Estimates, from a fitted model

Columns: ML-estimated band-gap energy [eV]; ML-estimated Debye temperature [K]; ML-estimated thermal conductivity [W/m·K]; ML-estimated high-frequency relative permittivity
GaVS4 is 1.65, 253, 2.93, 6.2
SnCdI6 is 1.77, 117, 0.54, 5.7
NiSr3N2O is 1.12, 333, 2.41, 5.3
Sm2.9Fe0.1BS3O3 is 2.18, 328, 1.93, 5.3
Rb3Si2Ag9P6O25 is 3.59, 298, 0.75, 2.9
PdCa2N2 is 0.97, 385, 5.8, 7.8
Ga3K5B2S10 is 3.40, 228, 1.28, 3.8
Bi2S0.02Se2.98 is 0.32, 178, 1.15, 22
AuSeF is 1.71, 155, 1.32, 7.0
Sc0.92Al0.08F3 is 9.26, 487, 7.5, 2.0
La3Mn0.05Si0.95N4F is 2.66, 382, 2.82, 5.9
Sb0.33Bi0.67SeI is 1.36, 131, 0.60, 11
AuFeCeS4 is 0.98, 239, 1.46, 10
Br7Ce5N3 is 2.78, 194, 1.79, 4.2
BeCu2GeSe4 is 1.62, 301, 3.46, 8
Lu1.7Sc0.3Cu2O5 is 2.24, 390, 2.89, 4.4
Cu3NaGe2O6 is 2.52, 370, 2.30, 4.1
CrEuSbO6 is 2.29, 437, 5.1, 4.7
Ca3.15Lu0.85Bi3 is 0.26, 190, 1.22, 13
Ag2ZnSn0.17Ge0.83Se4 is 1.55, 195, 0.55, 7.5
Cs0.8Rb0.2YSiS4 is 3.67, 226, 1.02, 4.4
Pd3EuO4 is 0.39, 352, 5.8, 12
LaPS3 [Pnma] is 3.01, 264, 1.29, 6.1
Sr0.6Ca0.4O [Fm-3m] is 6.06, 486, 7.0, 3.5
Er(CuSe)3 is 0.91, 238, 1.04, 9
SiSe1.92S0.08 is 1.96, 156, 3.13, 4.9
Al0.81Ga0.19As is 2.22, 374, 20.2, 9
Mo0.95Sn0.05S2 is 1.77, 308, 53, 12
In2Fe0.8Zn0.2S4 is 1.60, 265, 2.39, 6.6
RbSm2FS7 is 2.39, 242, 0.88, 5.1
Pd3CuRb2Se6 is 1.05, 164, 0.99, 8
(NH4)2GeOBr4 is 3.44, 205, 0.85, 3.0